Neural-network predictions for possibly hypothetical materials (not calculations)

Q: What does ML-r2SCAN+rVV10 give for Al₄Cr₅MoO₂₄ in Cmm2, no. 35?
A: The elastic shear modulus is 35 GPa.

Q: What does ML-r2SCAN+rVV10 with HSE06 band edges give for Pnma BaCl2(001) on P63/mmc WSe2(0001)?
A: The valence-band offset (BaCl₂ minus WSe₂) is -1.9 eV.

Task: estimate the ML-r2SCAN+rVV10 with HSE06 band edges result for Zn (101̄0)/1L-HfSe₂ (remark: this method failed a lab check).
Answer: E_c − E_F at the interface 0.2 eV

Q: What does ML-hybrid DFT (HSE06) give for Zr₃FeCoF₁₇ in R3̄, no. 148?
A: The estimated band gap is 4.1 eV.